ML-r2SCAN+U shifted to the HSE06 gap predicts that Mn4Cd2MoWO12 in C2/c has a long-wavelength limit of the optical refractive index n_∞ of 2.30.

ML-r2SCAN shifted to the HSE06 gap predicts that IrNiNaF6 in P-31c has a long-wavelength limit of the optical refractive index n_∞ of 1.566.

ML-r2SCAN+rVV10 shifted to the HSE06 gap gives Cs2NaAsCl6 in I4/m a long-wavelength limit of the optical refractive index n_∞ of 1.89.

ML-r2SCAN shifted to the HSE06 gap gives Si2MnAsO4 in P2_1/c a long-wavelength limit of the optical refractive index n_∞ of 2.03.

ML-r2SCAN+rVV10 shifted to the HSE06 gap predicts that TcCuRbBr6 in Cm has a long-wavelength limit of the optical refractive index n_∞ of 2.30.

ML-r2SCAN shifted to the HSE06 gap gives AlEuTeO6 in P312 a long-wavelength limit of the optical refractive index n_∞ of 1.85.

ML-r2SCAN+U shifted to the HSE06 gap gives Rb3CuNi2F9 in P-3m1 a long-wavelength limit of the optical refractive index n_∞ of 1.547.

ML-r2SCAN+rVV10 shifted to the HSE06 gap predicts that C3H10PbCl2O2S in P2/c has a long-wavelength limit of the optical refractive index n_∞ of 1.79.